# Approximate values from a learned model

| crystal | theory | remark | elastic modulus [GPa] |
|---|---|---|---|
| non-crystalline Al₁₆.₃Pb₁₁.₈Hf₇.₇Si₄.₉O₅₅.₂N₄.₂ | ML-r²SCAN+rVV10 | a learned potential made the glass | 79 |